Estimates, from a fitted model

For each compound: ML-estimated highest phonon frequency [cm⁻¹]; ML-estimated atomic volume [Å³/atom]
Ti0.7965Cr0.112P0.0885O0.0018 = 393, 16.11
Ho2NbO2 = 473, 15.50
GaAs0.64P0.36 = 356, 21.8
CoH4(BrO)2 = 2654, 13.70
Si0.2YbGe0.8 = 295, 22.2
As2CoHg6O12Rh2 = 808, 15.33
AuBr6Cr = 289, 29.4
Rb2.4Na0.6Sm2I9 = 160, 44.4
Sb2GeO4 = 757, 16.15
SrHN = 3263, 14.52
Ba4Cu3GdO12 = 656, 14.26
S5N6 = 1344, 17.31
Cs2Tb2SeBr12 = 234, 35.4
CrOsAs = 338, 14.34
K2IrC2 = 1808, 23.5
O7Pr3Sb = 732, 14.40
Nd2(Zn2Si)3 = 320, 18.11
CdO2 = 840, 12.43
Na4CdP2 = 338, 26.6
LiC2N3 = 2313, 10.61
Na2MnH9 = 2005, 9.71
Rb2MgTa2S6 = 433, 23.5
CeSi6 = 482, 18.79
In2Te2Se = 215, 33.5
CaMnH9 = 2126, 8.33
CsTl0.9Cl2.91I0.09 = 256, 34.4
KCs2InF6 = 484, 19.69
Ir0.5Re0.5 [Fm-3m] = 166, 14.21
PdS2I = 448, 25.0
LiB2S4 = 924, 18.83
Sn2W = 213, 20.4
Al0.12Ga0.38B0.385In0.115P = 729, 17.44